Estimates from a network trained on simulations (not calculations):

Crystal	Space group	Theory	Resistivity times mean free path along best axis [×10⁻¹⁶ Ω m²]
Sr2LaZn3Ga4	P-4m2	ML-r²SCAN	15.7
Ni2Ge	P2/m	ML-r²SCAN	10.6
W3Ir2Ga4	C2/m	ML-r²SCAN	14.4
Ag3Au2	P-1	ML-r²SCAN	9.9
Fe6CoF2	Pmm2	ML-r²SCAN	13.0
VFeTi3	P-1	ML-r²SCAN	13.3
Zr6ZnIn2Ga2Pd8	Amm2	ML-r²SCAN	12.6
LaPd4Ga8	I4/mmm	ML-r²SCAN	15.6
TiTaB4	P-31m	ML-r²SCAN	9.4
Ni3In	Imma	ML-r²SCAN	9.9
Y4Ru2Ag	R-3m	ML-r²SCAN	18.7
Ba2Rh4Ga3Sn	P-4m2	ML-r²SCAN	15.7
ReAu2Zn8	C2/m	ML-r²SCAN	13.4
HfY5Al2	Pbam	ML-r²SCAN	21.6
Ti3Rh2Zn3	P-62m	ML-r²SCAN	12.3
BaSrCuBiN	P3m1	ML-r2SCAN+rVV10	17.3
Ta4Fe7CoGe4	P4/mmm	ML-r²SCAN	21.3
Ti3FeCo2Si31Au	P4/mmm	ML-r²SCAN	26.6
Sc4SiNi7Pd2Ru2	P4/nmm	ML-r²SCAN	13.8
Ba2Mo2Pd5	C2/m	ML-r²SCAN	19.1
TaNb14Ge	P4/mmm	ML-r²SCAN	6.79
Ba14La14Co7W6Au21	C2/m	ML-r²SCAN	31.8
InTa3Te3	P2_1/m	ML-r2SCAN+rVV10	28.5
NbRuRhY	Pmmm	ML-r²SCAN	9.3